Surrogate-model predictions

Calculations on I41md NbAs(103) on Cmcm Pd3S(111) with ML-estimated r2SCAN+rVV10 yield a W_sep of 2.5 J m-2. Calculations on the Im-3m W (110)/I-42d CuBSe2 (101) interface with ML-estimated r2SCAN+rVV10 (remark: this method failed a lab check: work of separation) yield a W_sep of 2.6 J m-2. With ML-estimated r2SCAN+rVV10, we obtain for the P63/mmc Os (0001)/P4/nmm AcOBr (001) interface (remark: this method failed a lab check: work of separation) a W_sep of 0.4 J m-2. Calculations on the Fm-3m Rb2SnCl6 (100)/I41/a AgTcO4 (112) interface with ML-estimated r2SCAN+rVV10 yield a W_sep of 0.4 J m-2. Calculations on Fd-3m ScNi2(110) on P3121 GaPO4(10-12) with ML-estimated r2SCAN+rVV10 (remark: this method failed a lab check: work of separation) yield a W_sep of 2.7 J m-2. Calculations on the Fm-3m YB12 (100)/I4/mmm Sr4P2O (001) interface with ML-estimated r2SCAN+rVV10 (remark: this method failed a lab check: work of separation) yield a W_sep of 1.2 J m-2. With ML-estimated r2SCAN+rVV10, we obtain for the Im-3m Li (111)/P63/mmc PtSb (10-10) interface a W_sep of 2.3 J m-2. With ML-estimated r2SCAN+rVV10, we obtain for P2/c ScNbO4(110) on P63mc GaN(10-10) a W_sep of 1.2 J m-2. Calculations on the I4/m Ga2Te5 (101)/R-3m YOF (0001) interface with ML-estimated r2SCAN+rVV10 yield a W_sep of 0.2 J m-2. With ML-estimated r2SCAN+rVV10, we obtain for Pm-3m ScAl3(111) on P63/mmc Dy(0001) a W_sep of 2.4 J m-2. Calculations on Cmcm Pd3S(110) on P63/mmc BN(0001) with ML-estimated r2SCAN+rVV10 (remark: this method failed a lab check: work of separation) yield a W_sep of 0.5 J m-2. With ML-estimated r2SCAN+rVV10, we obtain for the Pm-3m NdHg (110)/Pnma La2TiO5 (001) interface (remark: this method failed a lab check: work of separation) a W_sep of 2 J m-2. With ML-estimated r2SCAN+rVV10, we obtain for the Pm-3m ErMg (110)/Cmcm Zr3AlN (010) interface a W_sep of 2.8 J m-2. Calculations on the Fm-3m HfC (100)/Fdd2 Ag2O3 (010) interface with ML-estimated r2SCAN+rVV10 (remark: this method failed a lab check: work of separation) yield a W_sep of 5.5 J m-2. Calculations on the P63/mcm Hf5Si3 (0001)/P-3m1 La2O3 (0001) interface with ML-estimated r2SCAN+rVV10 (remark: this method failed a lab check: work of separation) yield a W_sep of 1.9 J m-2. Calculations on the I41/amd Sn (100)/R-3m Sb (01-15) interface with ML-estimated r2SCAN+rVV10 yield a W_sep of 0.6 J m-2. With ML-estimated r2SCAN+rVV10, we obtain for the Fm-3m Au (100)/P2/c ScTaO4 (110) interface (remark: this method failed a lab check: work of separation) a W_sep of 0.7 J m-2. With ML-estimated r2SCAN+rVV10, we obtain for the Pm-3m ThRh3 (100)/R3m GeTe (11-20) interface (remark: this method failed a lab check: work of separation) a W_sep of 3.6 J m-2. With ML-estimated r2SCAN+rVV10, we obtain for Os(0001) on Mo-ended Mo3Si(110) (A15 structure) (remark: this method has passed no lab check, and failed one on pairs that react) a W_sep of 5.3 J m-2. Calculations on the Fm-3m Co (100)/P6/mmm YCu5 (10-10) interface with ML-estimated r2SCAN+rVV10 yield a W_sep of 3.3 J m-2. With ML-estimated r2SCAN+rVV10, we obtain for Ir (001) deposited on V2C (110) (ζ-Fe2N structure) (remark: this method has passed no lab check, and failed one on pairs that react) a W_sep of 5.8 J m-2. With ML-estimated r2SCAN+rVV10, we obtain for the I4/mcm V5Si3 (110)/F-43m ZnSe (110) interface (remark: this method failed a lab check: work of separation) a W_sep of 2.1 J m-2. Calculations on Ce (001) deposited on VSi-terminated V3Si (001) (A15 structure) with ML-estimated r2SCAN+rVV10 (remark: this method has passed no lab check, and failed one on pairs that react) yield a W_sep of 3.1 J m-2. With ML-estimated r2SCAN+rVV10, we obtain for the P42/mnm V8N (100)/Pa-3 PdAs2 (111) interface a W_sep of 3.8 J m-2.